# Output of a DFT surrogate (not calculations)

When KBi3O2N2 (R-3m) is calculated with ML-r2SCAN+rVV10, the bulk modulus K is 52 GPa.

We ran ML-r²SCAN on MgIr2As(210) surface (Pnma, No. 62) and found that its work function φ is 4.5 eV.

When CoAlZnSi6 (Imm2, No. 44) is calculated with ML-r²SCAN, the bulk modulus K is 115 GPa.

When Er3CuGeS7 (P63) is calculated with ML-r²SCAN, the high-frequency dielectric constant is 7.1.

When Au on Hg's site in Mg2HgS3 (Cc) (in the growth that favours it most) is calculated with ML-r2SCAN with HSE06 band edges (remark: further charges may be stable), the defect formation energy at mid-gap is 1.0 eV.

We ran ML-r2SCAN+U on Cr2O3F (Cmcm, No. 63) and found that its modulus of elasticity in shear is 85 GPa.

When Na2BaSnS4 (I-42m) is calculated with ML-r2SCAN and r2SCAN+rVV10, the static dielectric constant κ is 10.

We ran ML-r²SCAN on a neutral N vacancy defect in Sc4Zr15WN20 (P4/m, No. 83) (N-rich) and found that its E_form is 1.6 eV.

We ran ML-r2SCAN+rVV10 on 2L-VO(OH) (remark: this method failed a lab check) and found that its work of separation is 0.79 J m-2.

We ran ML-r²SCAN on barium in silver at 550 K and found that its segregation free energy at grain boundaries (ΔF_seg) is -1.4 eV.

We ran ML-r²SCAN on a neutral Au vacancy in V3AgAu (Pm-3m) (Au-rich) and found that its E_form is 2.9 eV.

We ran ML-r2SCAN+rVV10 on Hg5BiTe4 (I4/m, No. 87) and found that its modulus of elasticity in shear is 14 GPa.

When the (11-1) surface of CaZn2(AsO4)2 (P-1) (from the bulk band edges) is calculated with ML-HSE06, the valence band maximum below the vacuum level is 8.7 eV.

When the LaAlxSc1−xO3 (x = 0.75)/LaAlO3 heterojunction, coherently strained to (001)-oriented Ba0.5Sr0.5TiO3 is calculated with an ML model of a dielectric-dependent hybrid+SOC (remark: this method failed a lab check), the conduction band offset (LaAlO3 relative to LaAl0.75Sc0.25O3) is -0.6 eV.

When the CaZn2As2(0001)/monoclinic BiVO4(010) heterojunction is calculated with ML-r2SCAN+rVV10 with HSE06 band edges, the valence band offset (CaZn2As2 relative to BiVO4) is 3.0 eV.

When BaCa9Tl3Co5Os6 (P4/mmm) is calculated with ML-r²SCAN, the heat of formation is -0.1 eV atom⁻¹.